Predictions of a model fitted to DFT for possibly hypothetical materials (not first-principles results):

Task: estimate the ML-DFT-HSE06 result for the GaH2Pa3O10·2H2O (1 0 0) surface (P2/c) (from the bulk band edges).
Answer: valence band maximum below the vacuum level 7.4 eV

Task: estimate the ML-r2SCAN+rVV10 result for PbTiO3(100) [P4mm]/Ga2AsP(100) [P-4m2] [zincblende (110)] (remark: this method failed a lab check).
Answer: W_sep 0.8 J m⁻²

Q: What does ML-r2SCAN with HSE06 band edges give for a C_O center in SrAu2O4 (I41/a) (remark: further charges may be stable)?
A: The (0/-) defect level above the top of the valence band is 2.5 eV.

Q: What does an ML model of a dielectric-dependent hybrid + spin-orbit coupling give for the interface of LaLuO3 with PbSnO3, (001) orientation, at the in-plane lattice constant of Ca0.5Pb0.5Zr0.5Hf0.5O3 (remark: this method failed a lab check)?
A: The valence band offset Ev(LaLuO3) − Ev(PbSnO3) is -0.1 eV.

Task: estimate the ML-DFT-r2SCAN result for Si0.69Al0.28Y0.03O1.061N0.523 glass (remark: a learned potential made the glass).
Answer: formation energy -2.3 eV atom⁻¹

Task: estimate the ML-r2SCAN+rVV10 result for 18.3La2O3–34.3ZrO2–24.9TiO2–22.5BaO glass (mol%) (remark: a learned potential made the glass).
Answer: ρ 5.4 g/cc

Task: estimate the ML-r2SCAN with hybrid band edges result for the a-Al0.6Si0.4O1.7/Ga2AsP interface (remark: a learned potential made the glass; this method failed a lab check).
Answer: conduction band offset Ec(Al0.6Si0.4O1.7) − Ec(Ga2AsP) 2.7 eV

Task: estimate the ML-r2SCAN+rVV10 with HSE06 band edges result for the Rb2P3(011) [Fmmm]/Na2Te(110) [Fm-3m] heterojunction.
Answer: valence band offset Ev(Rb2P3) − Ev(Na2Te) 1.4 eV

Task: estimate the ML-r2SCAN+U+rVV10 result for OsC2O6 (P-3m1).
Answer: incompressibility 52 GPa

Q: What does ML-DFT-r2SCAN give for La8Lu16Mn3O6 (C2/m)?
A: The E_form is -1.1 eV atom⁻¹.

Task: estimate the ML-DFT-r2SCAN result for the AgZn/a-HfO2 interface (remark: a learned potential made the glass).
Answer: unrelaxed W_sep 0.8 J m⁻²

Q: What does ML-r2SCAN+rVV10 give for the Y2Ag2Te3Se (5 1 1) surface (Cm) (from the bulk band edges)?
A: The valence band maximum below the vacuum level is 5.0 eV.

Task: estimate the ML model of the study of a defect (r2SCAN, against HSE06's band edges) result for a H_i center in AgCuHgSnTe4 (I-4) (remark: further charges may be stable).
Answer: defect formation energy (DFE) with EF at the center of the band gap, under defect-favoring growth conditions 1.4 eV

Q: What does ML-r2SCAN+rVV10 with HSE06 band edges give for the Ta(110) [Im-3m]/Cu3VS4(110) [P-43m] interface (remark: this method failed a lab check)?
A: The n-type Schottky barrier is 0.6 eV.

Q: What does ML-r2SCAN+rVV10 with HSE06 band edges give for a film of La(001) on monazite-type LaPO4(010)?
A: The n-type Schottky barrier is 2.1 eV.

Task: estimate the ML model of a dielectric-dependent hybrid + spin-orbit coupling result for β-Al0.75In0.25GaO3/β-Al0.5In0.5GaO3 on β-Ga2O3(−201) (remark: this method failed a lab check).
Answer: valence band offset Ev(β-Al0.75In0.25GaO3) − Ev(β-Al0.5In0.5GaO3) -0.4 eV